Machine-learning estimates, not calculations

The complex formed by titanium at the aluminum position and a nickel interstitial defect (Ti_{Al}–Ni_{i}) in wurtzite aluminium nitride [P6_3mc] was studied in ML-estimated DFT-HSE06, where its binding energy Eb for Ti_{Al}^+1 + Ni_{i}^0 → (Ti_{Al}-Ni_{i})^+1 (positive means attraction) equals 0.41 eV.
The complex formed by boron at the germanium position and calcium at the germanium position (B_{Ge}–Ca_{Ge}) in zinc-blende SiGe (ordered alloy structure) was studied in ML-estimated DFT-HSE06 (remark: shallow levels aren't counted), where its (-3/-2) CTL above the VBM equals 1 eV.
The complex formed by iron at the boron position and a potassium interstitial defect (Fe_{B}–K_{i}) in hexagonal boron nitride was studied in estimated DFT-HSE06, where its binding energy Eb for Fe_{B}^-1 + K_{i}^0 → (Fe_{B}-K_{i})^-1 (positive means attraction) equals 1.77 eV.
Within surrogate DFT-HSE06, Ga on Al's site next to N on O's site in θ-Al2O3 [C2/m] is found to have a binding energy Eb for Ga_{Al}^0 + N_{O}^0 → (Ga_{Al}-N_{O})^0 (positive means attraction) of 0.05 eV.
Vanadium migration by the interstitial mechanism in Si2N2O [Cmc21] (orthorhombic, charge +3) was studied in ML-estimated DFT-r2SCAN, where its migration barrier equals 0.87 eV.
The complex formed by bromine at the oxygen position and strontium at the hafnium position (Br_{O}–Sr_{Hf}) in o-hafnium(IV) oxide [Pca2_1] was studied in estimated DFT-HSE06 (remark: shallow levels aren't counted), where its (+1/+3) CTL above the VBM equals 0.76 eV.
Sb migration by the interstitial mechanism in HfSiO4 [I41/amd] (zircon-type, charge +1) was studied in estimated DFT-r2SCAN, where its migration barrier equals 0.63 eV.
Within estimated DFT-HSE06, the complex formed by scandium at the silicon position and a lithium interstitial defect (Sc_{Si}–Li_{i}) in 4H-carborundum [P6_3mc] (remark: shallow levels aren't counted) is found to have a (0/+1) CTL below the CBM of 3.02 eV.